Q: What does ML-r2SCAN+rVV10 give for cubic Rh$_4$AgTe$_8$ (space group F$\bar{4}$3m)?
A: The shear modulus of elasticity is 13.2 GPa.